Machine-learning estimates, not calculations

Crystal & Theory & Remark & Work of separation [J/m²] \\
\hline
cubic Rb$_{2}$TeCl$_{6}$ (100)/tetragonal KAlF$_{4}$ (001) stack & estimated r²SCAN+rVV10 & - & 0.12 \\
R-3c CaCO3(0001) on P63/mmc MoSe2(0001) & estimated r²SCAN+rVV10 & - & 0.28 \\
W (110) deposited on delafossite-type PtCoO$_{2}$ (01$\bar{1}$2) & estimated r²SCAN+rVV10 & this method has passed no lab check, and failed one on pairs that react & 3.97 \\
Cmcm CsCuO(100) on R-3m B(01-12) & estimated r²SCAN+rVV10 & - & 1.66 \\
tetragonal Sn (100)/hexagonal MgTe (10$\bar{1}$0) stack & estimated r²SCAN+rVV10 & this method failed a lab check: work of separation & 0.47 \\
P-3m1 SrZn2P2(0001) on R-3m Th3N4(0001) & estimated r²SCAN+rVV10 & - & 1.88 \\
R-3m Bi(01-12) on Fm-3m ZrC(100) & estimated r²SCAN+rVV10 & - & 1.58 \\
R-3m PdCoO2(0001) on P6222 NbSi2(10-10) & estimated r²SCAN+rVV10 & - & 5.08 \\
cubic Mo$_{3}$Al$_{2}$C (100)/cubic AuZn (100) stack & estimated r²SCAN+rVV10 & - & 3.32 \\
monoclinic LiTa$_{3}$O$_{8}$ (110)/cubic C (100) stack & estimated r²SCAN+rVV10 & - & 0.91 \\
R-3c AlF3(01-12) on Fd-3m Ge(111) & estimated r²SCAN+rVV10 & - & 0.63 \\
Pm-3m ZrRu(100) on Fm-3m Ca(111) & estimated r²SCAN+rVV10 & - & 2.94 \\
hexagonal ZrTe (11$\bar{2}$0)/cubic Rh (111) stack & estimated r²SCAN+rVV10 & - & 2.99 \\
Fm-3m ZrC(100) on P6/mmm ZrB2(10-11) & estimated r²SCAN+rVV10 & - & 2.75 \\
hexagonal ZrNi$_{3}$ (0001)/trigonal CaSb$_{2}$O$_{6}$ (11$\bar{2}$0) stack & estimated r²SCAN+rVV10 & this method failed a lab check: work of separation & 3.19 \\
cubic Pd$_{3}$Sn (110)/cubic CuS$_{2}$ (100) stack & estimated r²SCAN+rVV10 & - & 1.74 \\
Cu (001) deposited on molybdite-type MoO$_{3}$ (100) & estimated r²SCAN+rVV10 & this method failed a lab check: a work of adhesion's change between two substrates & 1.13 \\
cubic CaSe (100)/rhombohedral AlF$_{3}$ (11$\bar{2}$0) stack & estimated r²SCAN+rVV10 & - & 0.63 \\
Pnma ThS2(011) on P41212 TeO2(100) & estimated r²SCAN+rVV10 & - & 1.07 \\
Fd-3m ZrW2(111) on P6322 Ni3N(0001) & estimated r²SCAN+rVV10 & - & 5.48 \\
Sc (0001) deposited on S-terminated 211 MAX-type Ti$_{2}$SC (0001) & estimated r²SCAN+rVV10 & this method has passed no lab check, and failed one on pairs that react & 3.79 \\
cubic LaBi (100)/hexagonal TiB$_{2}$ (10$\bar{1}$2) stack & estimated r²SCAN+rVV10 & - & 1.88 \\
tetragonal PrOI (001)/trigonal BaMg$_{2}$Sb$_{2}$ (0001) stack & estimated r²SCAN+rVV10 & - & 0.21 \\
cubic Pd$_{3}$Sn (100)/cubic Ba$_{2}$MgWO$_{6}$ (100) stack & estimated r²SCAN+rVV10 & this method failed a lab check: work of separation & 1.62 \\